Predictions of a model fitted to DFT for known or invented materials (not simulated directly):

With an ML model of a dielectric-dependent hybrid+SOC, we obtain for the β-In$_{0.5}$Al$_{0.5}$GaO$_3$/β-Ga$_2$O$_3$ interface, pseudomorphic on β-Al$_{0.75}$In$_{0.5}$Ga$_{0.75}$O$_3$(010) (remark: this method failed a lab check) a valence band step from β-Ga$_2$O$_3$ to β-Al$_{0.5}$In$_{0.5}$GaO$_3$ of 0.2 eV.
With an ML model of a dielectric-dependent hybrid+SOC, we obtain for Sr0.5Pb0.5Zr0.75Sn0.25O3/La0.5Bi0.5GaO3 on KTaO3(001) (remark: this method failed a lab check) a valence band step from La$_{0.5}$Bi$_{0.5}$GaO$_3$ to Sr$_{0.5}$Pb$_{0.5}$Zr$_{0.75}$Sn$_{0.25}$O$_3$ of 0.1 eV.
With an ML model of a dielectric-dependent hybrid+SOC, we obtain for the LaYO$_3$/BaTi$_{0.75}$Sn$_{0.25}$O$_3$ interface, pseudomorphic on PbZrO$_3$(001) (remark: this method failed a lab check) a valence band step from BaSn$_{0.25}$Ti$_{0.75}$O$_3$ to LaYO$_3$ of -0.2 eV.
Calculations on the KNb$_{0.5}$Ta$_{0.5}$O$_3$/AgNbO$_3$ interface, pseudomorphic on GdScO$_3$(001) with an ML model of a dielectric-dependent hybrid+SOC (remark: this method failed a lab check) yield a valence band step from AgNbO$_3$ to KTa$_{0.5}$Nb$_{0.5}$O$_3$ of -0.8 eV.
With an ML model of a dielectric-dependent hybrid+SOC, we obtain for β-Al0.75In1.25O3/β-Al1.25Ga0.75O3 on β-Al0.5Ga1.5O3(010) (remark: this method failed a lab check) a valence band step from β-Al$_{1.25}$Ga$_{0.75}$O$_3$ to β-Al$_{0.75}$In$_{1.25}$O$_3$ of 0.3 eV.
Calculations on Ba0.5Ca0.5Zr0.75Hf0.25O3/La0.5Bi0.5Al0.25Lu0.75O3 on RbSbO3(001) with an ML model of a dielectric-dependent hybrid+SOC (remark: this method failed a lab check) yield a valence band step from La$_{0.5}$Bi$_{0.5}$Al$_{0.25}$Lu$_{0.75}$O$_3$ to Ba$_{0.5}$Ca$_{0.5}$Zr$_{0.75}$Hf$_{0.25}$O$_3$ of -1.5 eV.
Calculations on the Pb$_{0.5}$Sr$_{0.5}$SnO$_3$/KNb$_{0.25}$Ta$_{0.75}$O$_3$ interface, pseudomorphic on SrTiO$_3$(001) with an ML model of a dielectric-dependent hybrid+SOC (remark: this method failed a lab check) yield a valence band step from KTa$_{0.75}$Nb$_{0.25}$O$_3$ to Sr$_{0.5}$Pb$_{0.5}$SnO$_3$ of 0.8 eV.
With an ML model of a dielectric-dependent hybrid+SOC, we obtain for β-Al0.5Ga1.5O3/β-Al0.5In0.25Ga1.25O3 on β-AlGaO3(010) (remark: this method failed a lab check) a valence band step from β-Al$_{0.5}$In$_{0.25}$Ga$_{1.25}$O$_3$ to β-Al$_{0.5}$Ga$_{1.5}$O$_3$ of -0.1 eV.